# ML estimates for real and hypothetical materials (not first-principles results)

Crystal, Method, Remark, Result
"InxGa1−xAs (x = 0.4375)/In0.6875Al0.3125As0.625P0.375 heterojunction, strained to InP (001)", ML-HSE06 + spin-orbit coupling, this method failed a lab check, ΔEv (In0.4375Ga0.5625As relative to In0.6875Al0.3125As0.625P0.375) 0.31 eV
"InxAl1−xAs (x = 0.5625)/AlP heterojunction, strained to AlP (001)", ML-HSE06 + spin-orbit coupling, this method failed a lab check, ΔEv (In0.5625Al0.4375As relative to AlP) 1.23 eV
AlAs0.25Sb0.75/Al0.6875Ga0.3125Sb on GaSb(001), ML-HSE06 + spin-orbit coupling, this method failed a lab check, ΔEv (AlAs0.25Sb0.75 relative to Al0.6875Ga0.3125Sb) -0.24 eV
GaAs/In0.3125Al0.6875P on ZnTe(001), ML-HSE06 + spin-orbit coupling, this method failed a lab check, ΔEv (GaAs relative to In0.3125Al0.6875P) 0.68 eV